Predictions of a model fitted to DFT for possibly hypothetical materials (not first-principles results):

amorphous Hf-Ga-Se (11 at.% Ga and 10 at.% Se, balance Hf) was studied in ML-r2SCAN+rVV10 (remark: a learned potential made the glass), where its density ρ equals 12.71 g/cm³.
Within ML-r2SCAN+rVV10, amorphous Si61Al22Ta10Ni7 oxynitride with 16% N (remark: a learned potential made the glass) is found to have a density ρ of 3.35 g/cm³.